compound, space group, theory, Debye temperature from the first moment of the phonon density of states [K]
CaLaNaF6, P3, ML-r²SCAN, 452
orthorhombic La₃ScO₇ (lanthanum scandium oxide), Cmcm, ML-r²SCAN+U, 503